Calculated results with some random noise added

{"compound": "aluminum nitride", "system": "V_Al-B_Al associate", "method": "approximate HSE06", "remark": "B_Al–v_Al can rearrange into a lower defect; v_Al can rearrange into a lower defect", "pairing energy ((B_Al–V_Al)⁻ from B_Al⁰ + V_Al⁻, energy released on pairing) [eV]": 0.33}